Within ML-r2SCAN meta-GGA, Cs₁₄Mg₇Ag₃OF₃₀ in P1̄, no. 2 is found to have an E_CB2 − E_CB1 of 3.09 eV.
Within ML-r2SCAN meta-GGA, Y₄Ag₃ in I4/mmm, no. 139 is found to have a R at λ = 650 nm of 48.5 %.
Within ML-r2SCAN meta-GGA, Ca₃Y₂Sb₄ in P2₁, no. 4 is found to have a VB1–VB2 splitting of 0.025 eV.
Pt₅Au₇ in Imm2, no. 44 was studied in ML-r2SCAN meta-GGA, where its elastic modulus equals 103 GPa.
a fcc Al(100) contact on palmierite-type Ba₃V₂O₈(011̄2) was studied in ML-r2SCAN+rVV10 with HSE06 band edges (remark: this method failed a lab check), where its Schottky barrier to the valence band equals 4.63 eV.
Within ML-r2SCAN meta-GGA, Nb₂WAu in P4/mmm, no. 123 is found to have a sound velocity v_T (shear mode) of 2.12 km/s.
C32H34Cr2O2S2 in P-1 was studied in ML-r2SCAN+rVV10, where its density-of-states mass of conduction electrons equals 9.2 m₀.
Within ML-r2SCAN meta-GGA, Ca₄Ga₆O₁₂Se in I4̄3m, no. 217 is found to have a refractive index n of 1.72.
Within ML-r2SCAN meta-GGA, KTbTeS₄ in P2₁, no. 4 is found to have a phonon contribution to the Helmholtz free energy (T = 298 K) of -27 meV/atom.
Within ML-r2SCAN meta-GGA, Ca3Ir2 in R-3 is found to have a R at λ = 450 nm of 45.2 %.
Ba₆Cr₉O₂As₂₂ in R3̄, no. 148 was studied in ML-r2SCAN meta-GGA, where its phonon contribution to the Helmholtz free energy (T = 1000 K) equals -415 meV/atom.
The (001) surface of Ac2RuO6 in P21/c (from the bulk band edges) was studied in ML-r2SCAN+U, where its electron affinity (EA) equals 4.48 eV.